# Machine-learning estimates for possibly hypothetical materials (not simulated directly)

With ML-r2SCAN+rVV10 with HSE06 band edges, we obtain for the TiC(100)/1L-α-In2Se3 (tetrahedral In down) junction (remark: this method failed a lab check) an n-type SBH of 0.6 eV.
With ML-r2SCAN+rVV10, we obtain for amorphous B59C30H11 (at.%, mass density 2.522 g cm⁻³) (remark: a learned potential made the glass) an E_form of 0.3 eV atom⁻¹.
With ML-DFT-r2SCAN, we obtain for SiAs2O7 [P21] an electronic contribution to the dielectric constant of 3.0.
Calculations on Sr6ZnHg2Rh3O15 [Cc] with ML-DFT-r2SCAN yield an electron effective mass m* of 12 m_0.
With ML-r2SCAN+rVV10 with HSE06 band edges, we obtain for the 4H SiC(11-20)/CaFe2O4-type SrY2O4(001) interface, coincidence cell 2 a valence band offset (SiC relative to SrY2O4) of 2.3 eV.
Calculations on the (101) surface of PbCuO2 [Imma] with ML-DFT-r2SCAN yield an ionisation energy of 4.4 eV.
Calculations on the interface of InAlN (37.5% In) with InGaN (18.75% In) on a (10−10) ZnO substrate with ML-HSE06+SOC (remark: this method failed a lab check) yield a conduction band offset (In0.1875Ga0.8125N relative to In0.375Al0.625N) of -0.2 eV.
With ML-DFT-r2SCAN, we obtain for Cu2CrSe4 [P-42m] a high-frequency dielectric constant ε_∞ (r2SCAN) of 10.